# ML estimates for possibly hypothetical materials

[ML-r2SCAN+rVV10] amorphous In62Zn30Ga8 oxide (remark: a learned potential made the glass): Young's modulus (Y) = 105 GPa
[ML-r2SCAN+rVV10] amorphous Ge43S22Te28Se7 (remark: a learned potential made the glass): Young's modulus (Y) = 26.0 GPa
[ML-r2SCAN+rVV10] amorphous Zr59Al41 oxide (remark: a learned potential made the glass): Young's modulus (Y) = 145 GPa
[ML-r2SCAN+rVV10] a-Si–Sr–O–N (31.7 at.% Si, 13 at.% Sr, 13.3 at.% O and 42.1 at.% N) (remark: a learned potential made the glass): Young's modulus (Y) = 128 GPa